Learned estimates of DFT results for known or invented materials:

ML-r2SCAN run on YNb₁₅B₁₆ (yttrium niobium boride) (#35) finished: stiffness coefficient c11 = 515 GPa
ML-r2SCAN run on Sr₂ScSi₆Ir₅Pt₄ (#115) finished: stiffness coefficient c11 = 295 GPa
ML-r2SCAN run on Y6Pt13Ga4 (P63/mmc) finished: stiffness coefficient c11 = 256 GPa
ML-r2SCAN run on Mg-Au-Al compound MgAu₈Al₂ (#2) finished: stiffness coefficient c11 = 172 GPa